Formula; Theory; Remark; Schottky barrier Φn [eV]
VPd3 contact to CdS (000-1); ML-r2SCAN with HSE06 band edges; this method failed a lab check; 0.5
ScPd3 contact to Si (111), with interfacial Al; ML-r2SCAN with HSE06 band edges; this method failed a lab check; 0.6
ZrIr3 contact to AlGaN2 (000-1); ML-r2SCAN with HSE06 band edges; this method failed a lab check; 2.2
Ti2N contact to 3C-SiC (110); ML-r2SCAN with HSE06 band edges; this method failed a lab check; 0.5
Pt3Te4 on Si(001); ML-r2SCAN with HSE06 band edges; this method failed a lab check; 0.7
TiCu2Al on InGaP2(001); ML-r2SCAN with HSE06 band edges; this method failed a lab check; 0.6
NbGa3 contact to AlSb (001); ML-r2SCAN with HSE06 band edges; this method failed a lab check; 1.0
Er5Si3 on Si(111), with segregated B; ML-r2SCAN with HSE06 band edges; "this method failed a lab check; 4f levels left out"; 0.3
SrGe contact to AlGaN2 (0001); ML-r2SCAN with HSE06 band edges; this method failed a lab check; 0.8
Zr3Ir contact to c-BN (001); ML-r2SCAN with HSE06 band edges; this method failed a lab check; 3.5
Nb2Se3 contact to SiGe (110); ML-r2SCAN with HSE06 band edges; this method failed a lab check; 0.6
Ca2N contact to AlN (000-1); ML-r2SCAN with HSE06 band edges; this method failed a lab check; 3.2